Surrogate-model predictions (not simulated directly):

Crystal  Space group  Theory  Estimated band gap [eV]
orthorhombic LaFeZr$_2$Se$_4$  No. 63  ML-HSE06 hybrid DFT  0.00
AuSbCl6  P-1  ML-HSE06 hybrid DFT  2.05
orthorhombic Ca$_4$SnAs$_4$  No. 19  ML-GW (G0W0 from r²SCAN)  1.55
triclinic TaV$_2$FeNi$_2$PbO$_{12}$  No. 2  ML-HSE06 hybrid DFT  3.25
triclinic YScSi$_4$N$_6$  No. 1  ML-G0W0 with spin-orbit coupling  2.48
monoclinic PuRh$_2$Ni$_3$  No. 11  ML-HSE06 hybrid DFT  0.00
monoclinic InIrS$_4$  No. 9  ML-GW (G0W0 from r²SCAN)  1.55
triclinic Te$_{14}$Cl$_{26}$MoO$_6$  No. 2  ML-HSE06 hybrid DFT  1.37
Rb3ThF7  Cm  ML-HSE06 hybrid DFT  7.98
Zn2CsPaO6  P-1  ML-HSE06 hybrid DFT  3.70
hexagonal sodium telluride  No. 194  ML-HSE06+D3  2.36
hexagonal P$_2$TeSe  No. 186  ML-HSE06+D3  0.39